Surrogate-model predictions for real and hypothetical materials (not simulated directly).

K3MnI5 [Pnnm]
functional: ML-r2SCAN+U+rVV10
F_vib(600 K): -274 meV atom⁻¹

Rb7U3Cu6BiTe2S12 [P1]
functional: ML-r2SCAN meta-GGA
F_vib(600 K): -199 meV atom⁻¹

Cr1 Pt3 S8 [P6_3mc]
functional: ML-r2SCAN meta-GGA
F_vib(600 K): -101 meV atom⁻¹

BaGeAs2 [I-42d]
functional: ML-r2SCAN+rVV10
F_vib(600 K): -203 meV atom⁻¹